At the ML-r²SCAN level, monoclinic Al7Mg3Zr4 (space group No. 12) shows a plasma frequency ω_p of 2.67 eV. According to ML-r²SCAN, tetragonal In2Pd3Zn (space group No. 123) has a plasma frequency ω_p of 7.27 eV. At the ML-r²SCAN level, trigonal AlN2Ta (space group No. 156) shows a plasma frequency ω_p of 2.62 eV. According to ML-r²SCAN, cubic CuInMgRh (space group No. 216) has a plasma frequency ω_p of 7.17 eV. At the ML-r²SCAN level, tetragonal Cu4MnZn15 (space group No. 123) shows a plasma frequency ω_p of 6.87 eV. At the ML-r²SCAN level, Al2Pd4Pt3 (space group C2/m) shows a plasma frequency ω_p of 4.16 eV. According to ML-r²SCAN, Hf3Ir2Ge3 (space group Cmcm) has a plasma frequency ω_p of 3.15 eV. According to ML-r²SCAN, hexagonal AuBa2Ga2Zn (space group No. 187) has a plasma frequency ω_p of 3.72 eV. According to ML-r²SCAN, tetragonal Au3FePd4 (space group No. 123) has a plasma frequency ω_p of 5.35 eV. At the ML-r²SCAN+rVV10 level, rhombohedral Ca2IrMn (space group No. 160) shows a plasma frequency ω_p of 2.78 eV. At the ML-r²SCAN level, tetragonal Fe3NiRh12 (space group No. 123) shows a plasma frequency ω_p of 4.66 eV. According to ML-r²SCAN, orthorhombic P2Pd5Sc (space group No. 71) has a plasma frequency ω_p of 3.29 eV.